Estimated by a model fitted to DFT

| compound | method | remark | result |
|---|---|---|---|
| Co3O4(100) on top of tetragonal PbTiO3(100) | ML-r²SCAN+rVV10 | - | work of separation (WoS) 2.38 J/m² |
| Fe(110) on V-ended SrVO3(001) (cubic perovskite structure) | ML-r²SCAN+rVV10 | this method has passed no lab check, and failed one on pairs that react | interfacial cleavage energy 2.37 J/m² |
| Pb(111) on top of NiSi(111) | ML-r²SCAN+rVV10 | - | work of separation (WoS) 2.11 J/m² |
| BaO2(001) on top of NaAlF4(010) | ML-r²SCAN+rVV10 | - | work of separation (WoS) 0.35 J/m² |
| P6/mmm YCo5(10-10) on P-3m1 BaMg2Bi2(10-11) | ML-r²SCAN+rVV10 | this method failed a lab check: work of separation | work of separation (WoS) 1.67 J/m² |
| CsAu(110) on top of SrS2(112) | ML-r²SCAN+rVV10 | - | work of separation (WoS) 0.77 J/m² |
| Im-3m Na(111) on Cm InGa3N4(010) [wurtzite (11-20)] | ML-r²SCAN+rVV10 | this method failed a lab check: work of separation | work of separation (WoS) 1.28 J/m² |
| K(110) deposited on LaInO3(010) | ML-r²SCAN+rVV10 | this method failed a lab check: a work of adhesion's change between two substrates | interfacial cleavage energy 2.21 J/m² |
| NbC(100) on top of Pt(111) | ML-r²SCAN+rVV10 | - | work of separation (WoS) 3.28 J/m² |
| HoAs(100) on top of Nb4N5(100) | ML-r²SCAN+rVV10 | - | work of separation (WoS) 1.72 J/m² |
| Na(100) on top of Sr2GeSe4(100) | ML-r²SCAN+rVV10 | this method failed a lab check: work of separation | work of separation (WoS) 0.9 J/m² |
| hexagonal La(0001) on top of ScVO4(101) | ML-r²SCAN+rVV10 | this method failed a lab check: work of separation | work of separation (WoS) 2.07 J/m² |
| BaSnO3(100) on top of IrP3(100) | ML-r²SCAN+rVV10 | - | work of separation (WoS) 1.43 J/m² |
| Ru(10-10) on top of CaCd2P2(10-11) | ML-r²SCAN+rVV10 | this method failed a lab check: work of separation | work of separation (WoS) 2.39 J/m² |
| P6/mmm AlB2(0001) on P-62m TaN(10-11) | ML-r²SCAN+rVV10 | - | work of separation (WoS) 2.88 J/m² |
| Ru2Si(010) on top of RbO(011) | ML-r²SCAN+rVV10 | this method failed a lab check: work of separation | work of separation (WoS) 0.55 J/m² |